Machine-learning estimates, not calculations

* P63/mmc Ti3AlC2(0001) on P42/mnm MgF2(101): ML-r2SCAN+rVV10 (remark: this method failed a lab check: work of separation) ideal work of separation 1.38 J/m2
* I-43m Pd16S7(110) on P-62m Pd2Ge(11-21): ML-r2SCAN+rVV10 ideal work of separation 2.65 J/m2